ML estimates for known or invented materials (not calculations):

We ran ML-r2SCAN meta-GGA on IrU (space group Fm-3m) and found that its real part of the relative permittivity at 633 nm is 2.3. We ran ML-r2SCAN meta-GGA on Sn8ZnGa2 (space group C2/m) and found that its DOS(E$_F$) is 0.378 per eV per atom.